Estimated by a model fitted to DFT

When Al on the O sublattice with one P atom in place of a host Al atom as its nearest neighbour in α-Al2O3 is calculated with estimated HSE06, the neutral complex dissociation energy is 3.76 eV.

When the Al_Si-Sc_Si pair in zinc-blende SiC is calculated with surrogate HSE06, the complex binding energy, Al_Si(-1) + Sc_Si(0) → Al_Si–Sc_Si(-1) is 0.2 eV.